About these data: all values are estimated by a machine-learned model of the named method and are neither calculated nor measured. Some random noise has been added.

The table lists the ML-estimated HSE06 interstitial trapping energy (energy before capture minus energy after, neutral charge states throughout) for the N_i defect attached to the vacancy-centred C3V cluster in germanium as about 3.56 eV.
For the Tl(0001)/V-ended aluminium diboride-type VB2(0001) interface after the addition of an amount of F equivalent to 0.86 ML (remark: not checked against measurements), the work of adhesion (energy per area to part the interface into relaxed surfaces, leaving the impurity where the energy is lower) at the ML-estimated r2SCAN level of theory is about 0.4 J/m².
Our ML-estimated HSE06 estimate of the binding energy for the nearest-neighbour configuration of Re on the W sublattice and an added Ti atom on top of the layer in monolayer WS2 (remark: all defects neutral) is about 2.2 eV.
The value we adopt for the ML-estimated HSE06 defect-pair binding energy of the first-neighbour pair formed by one Cl atom in place of a host Te atom and C at a site normally held by Cd in zinc-blende CdTe (remark: all defects neutral) is 0.47 eV.
Property: work of separation (relaxed, with the impurity staying on whichever surface gives the lower energy); system: Zr(0001)/Ti-ended TiB2(0001) (aluminium diboride structure) with 1.08 ML of N between film and substrate (remark: not checked against measurements); ML-estimated r2SCAN value: 4.1 J/m².
With the ML-estimated r2SCAN functional, the film-substrate work of separation (including relaxation, with the impurity remaining on the surface where it is more stable) for the Nb(110)/tetragonal zirconia-type HfO2(101) stack with 1.5 Si atoms per square nanometre between the layers (remark: not checked against measurements) works out to 1.5 J/m².
For the defect-pair binding energy of one Hf atom in place of a host Ge atom paired with Cl on the Ge sublattice at nearest-neighbour distance in Ge (remark: all defects neutral), ML-estimated HSE06 yields about 2.2 eV.
ML-estimated HSE06 | the N-on-O substitution and a single Cr atom replacing Hf side by side in polar orthorhombic HfO2 | pairing energy (isolated neutral defects minus neutral pair, positive if bound) | about 1.80 eV
For the segregation energy (best interface site versus semiconductor bulk, negative values favour pile-up) of Co at an interstitial site sitting between the NbGe2 film and the Ge(110) surface (remark: an idealized interface), ML-estimated r2SCAN yields about -2.11 eV.
For the vacancy-dopant cluster binding energy (amount by which the neutral cluster lies below all its isolated neutral parts) for a vacancy with three Be and one Ge on neighbouring lattice sites in Si, the ML-estimated HSE06 value is about 5.2 eV.
According to ML-estimated r2SCAN, the relaxed film-substrate work of separation for a layer of RuAl(110) on a substrate of Hf-ended SrHfO3(101) (orthorhombic perovskite structure) with O at 10.5 atoms per nm² sandwiched between them (remark: not checked against measurements) equals 1.2 J/m².
Modelling fluorite-type CeO2(111) coated with Co(0001), with 1.3e15 atoms/cm² of N at the boundary (remark: not checked against measurements) with ML-estimated r2SCAN, one finds that the relaxed separation work (lower of the values for leaving the impurity on the film or on the substrate) is 0.6 J/m2.
With ML-estimated HSE06, the complex binding energy (sum of the two neutral formation energies minus that of the neutral pair) for Ti substituting for Sn paired with one Co atom in an interstitial position at nearest-neighbour distance in SnO is 0.9 eV.
